ML-r2SCAN gives Si$_2$Ni$_3$Sn$_2$BPd$_6$ in Fm$\bar{3}$m a Poisson's ratio ν of 0.39. ML-r2SCAN predicts that Ga$_7$Rh$_{12}$Zr$_2$ in P$\bar{3}$ has a reflectivity (650 nm) of 58 %.